Neural-network predictions

* ZrTi₂ZnN [P4/mmm]: ML-DFT-r2SCAN E_f -0.92 eV/atom
* CaBi₅O₇(NO₃)₄F [P1]: ML-optB86b-vdW E_f -1.11 eV/atom
* Cu₂Ti₆O₁₃ [C2/m]: ML-DFT-r2SCAN E_f -2.86 eV/atom
* Sn(PO₄)Cl [C2/c]: ML-DFT-r2SCAN E_f -1.99 eV/atom
* CeSc₂Be₂N [I4/mmm]: ML-DFT-PBEsol E_f -0.60 eV/atom
* BaBOF3 [P21/c]: ML-rev-vdW-DF2 E_f -3.44 eV/atom
* ScRhIr5SnB [Imm2]: ML-DFT-r2SCAN E_f -0.49 eV/atom
* Cu₂Ru₃Al₆ [I4/mmm]: ML-DFT-r2SCAN E_f -0.58 eV/atom
* Hf₂InP [Immm]: ML-DFT-r2SCAN E_f -0.77 eV/atom
* Ga2TiO2 [P21]: ML-DFT-r2SCAN E_f -1.94 eV/atom
* MnMo₃As₂ [Pmc2₁]: ML-DFT-r2SCAN E_f -0.18 eV/atom
* YTaNb₁₀Al₂B₃ [P-6m2]: ML-DFT-r2SCAN E_f -0.30 eV/atom